Estimated by a model fitted to DFT

[ML-estimated r2SCAN+rVV10] Na2O(110) grown on ZnSe(110): interfacial work of separation = 1.34 J m-2
[ML-estimated r2SCAN+rVV10] LaTe(100) grown on ZnIn2Te4(100) (remark: this method failed a lab check: work of separation): interfacial work of separation = 0.87 J m-2
[ML-estimated r2SCAN+rVV10] NbB2(0001) grown on Fe3C(010): interfacial work of separation = 5.27 J m-2
[ML-estimated r2SCAN+rVV10] Ag2BaGeS4(001) grown on Sr3SiO(010): interfacial work of separation = 1.54 J m-2